Estimates, from a fitted model

Columns: ML-estimated highest Γ-point phonon frequency [cm⁻¹]; ML-estimated Debye temperature [K]
KAgIr0.02C1.98 2000 216
HoTb3(BO3)4 1282 499
K3MgF5 429 380
RbGaGe 261 234
Sr2AlGaO5 (Ima2, #46) 826 471
CoMoAs4O10 919 288
Sn0.97P0.03O 575 291
thulium tribromide (TmBr3) (P2_1/c, #14) 212 138
Nb0.6Ta0.4O2 788 529
Ba0.8Ca0.2AsF7 724 263
Ba2MgCl2O2 (I4/mmm, #139) 502 293
CoPt2O5 672 346
RbAlTlCl5 417 140
LiSe2I 345 155
RbPdSi2 580 217
K2CS3 1180 205
Cu3Te0.8Se0.2S3Cl (R3m, #160) 374 248
LiSnC2 1496 317
PrAl2Ge2 335 307
Mn(OK)2 504 308
NaCaF3 416 465
NaAlC2 (P4/mmm) 1227 555
NiAlO2 (I-42d, #122) 695 645
Rb2FeBr4 209 146
Ni4B6O13 1221 794
Rb12Zn3WN8 777 181
ZnGeBN3 (P6_3mc, #186) 1136 677
EuV7O12 697 579
Tb2MnCoTe6 (P21/c) 201 192
CaCuSeO 545 261
TlGe3RuO9 (P-6c2, #188) 932 347
NdYO3 607 445